ML-r2SCAN predicts that a neutral yttrium vacancy (VY) in Sc3YC4 (Immm) (Y-rich) has a defect formation enthalpy ΔHf of 3.9 eV.
ML-r2SCAN predicts that a neutral cobalt vacancy (VCo) in Hf2Mn5Co12 (Pmmn) (Co-rich) has a defect formation enthalpy ΔHf of 1.5 eV.
ML-r2SCAN predicts that a neutral B vacancy in Hf2B2Bi (R-3m) (B-rich) has a defect formation enthalpy ΔHf of 2.4 eV.
ML-r2SCAN+rVV10 gives a neutral copper vacancy (VCu) in CuGaAl2S5 (C2) (Cu-rich) a defect formation enthalpy ΔHf of 0.9 eV.
ML-r2SCAN gives a neutral oxygen vacancy (VO) in NiPtCrO6 (P-31c) (O-rich) a defect formation enthalpy ΔHf of 1.7 eV.
ML-r2SCAN+U gives a neutral O vacancy in La2GaCrO6 (P21/c) (O-rich) a defect formation enthalpy ΔHf of 5.7 eV.
ML-r2SCAN gives a neutral selenium vacancy (VSe) in Cd3ZnSe4 (P-43m) (Se-rich) a defect formation enthalpy ΔHf of 2.9 eV.
ML-r2SCAN predicts that a neutral Ir vacancy in Sc3Ir2 (R-3) (Ir-rich) has a defect formation enthalpy ΔHf of 2.5 eV.
ML-r2SCAN+rVV10 gives a neutral S vacancy in YCuS2 (P21/c) (S-rich) a defect formation enthalpy ΔHf of 3.7 eV.
ML-r2SCAN+rVV10 gives a neutral tin vacancy (VSn) in YCuSnS3 (P21) (Sn-rich) a defect formation enthalpy ΔHf of 1.7 eV.
ML-r2SCAN predicts that a neutral zinc vacancy (VZn) in SmZn4Ag (F-43m) (Zn-rich) has a defect formation enthalpy ΔHf of 0.6 eV.
ML-r2SCAN predicts that a neutral lanthanum vacancy (VLa) in LaGaRh (Pnma) (La-rich) has a defect formation enthalpy ΔHf of 3.1 eV.
ML-r2SCAN gives a neutral nitrogen vacancy (VN) in Ba3CrN3 (P63/m) (N-rich) a defect formation enthalpy ΔHf of 2.9 eV.
ML-PBEsol predicts that a neutral nickel vacancy (Vac_Ni) in Heusler Ni2VAl (Ni-rich) has a defect formation enthalpy ΔHf of 1.1 eV.
ML-r2SCAN+rVV10 predicts that a neutral gallium vacancy (VGa) in GaAl5Te9 (Cm) (Ga-rich) has a defect formation enthalpy ΔHf of 1.9 eV.
ML-r2SCAN gives a neutral Zn vacancy in Ta24Mn3Zn21N8 (R3m) (Zn-rich) a defect formation enthalpy ΔHf of 1.2 eV.